Approximate values: calculated results with some random noise added.

Result for an Al dopant on a Zr site next to a Ga dopant on a Zr site in monoclinic zirconia (P2_1/c) (remark: the host may rearrange around Al_Zr–Ga_Zr(+2); the host may rearrange around Al_Zr–Ga_Zr(+1)), approximate HSE06 level, (2+/+) charge transition level above the VBM: about 0.49 eV.
Approximate HSE06 puts the (3-/5-) charge transition level above the VBM for W on Hf's site next to interstitial H in HfZrO4 (Pc, an ordered alloy) (remark: some electrons of W_Hf–H_i(-3) may be the host's own; some electrons of W_Hf–H_i(-5) may be the host's own; W_Hf–H_i(-5) may not be converged; the host may rearrange around W_Hf–H_i(-5)) at about 5.10 eV.
With the approximate PBE0 functional, the (0/2-) charge transition level above the VBM for a C dopant on an O site next to a missing O atom in ordered Hf0.5Zr0.5O2 (Pc, alloy in an ordered configuration) works out to 4.70 eV.
Property: (5+/3+) charge transition level above the VBM; system: a Nb dopant on a Hf site next to a S dopant on an O site in monoclinic hafnium oxide (remark: a level of Nb_Hf–S_O may be missing); approximate r2SCAN value: about 0.19 eV.
Within approximate HSE06, the (0/-) charge transition level above the VBM for a Hf dopant on a Si site in low quartz (silica) (remark: at or just beyond a band edge in HSE06) comes to about 8.1 eV.
Within the approximate PBE0 approximation, the (+/-) charge transition level above the VBM for a Zn dopant on a Ga site next to a missing O atom in monoclinic gallium oxide takes the value 3.10 eV.
Here the (3+/+) charge transition level above the VBM for a F dopant on an O site next to a missing O atom in theta-alumina is given by approximate r2SCAN as about 1.6 eV.
For a Ti dopant on a Hf site next to an O self-interstitial in monoclinic hafnium oxide (P2_1/c), the (3-/4-) charge transition level above the VBM expected from approximate HSE06 is about 5.74 eV.
Using approximate r2SCAN, we find that the (3-/4-) charge transition level above the VBM for a C dopant on a Si site next to a Hf dopant on a Si site in beta-silicon nitride (remark: some electrons of C_Si–Hf_Si(-4) may be the host's own; C_Si–Hf_Si(-4) may not be converged) is 4.24 eV.
We report the approximate HSE06 (+/0) charge transition level above the VBM for an Y dopant on a Ti site in anatase titanium dioxide (remark: the host may rearrange around Y_Ti(+1)) as about 0.75 eV.
Checked the approximate HSE06 (2+/+) charge transition level above the VBM for a N dopant on an O site next to a Ti dopant on a Mg site in magnesium oxide (MgO) and got 0.68 eV.
When C on O's site next to Sr on Hf's site in HfO2 (Pca21) is treated with approximate PBE0, the (3-/4-) charge transition level above the VBM is about 5.2 eV.
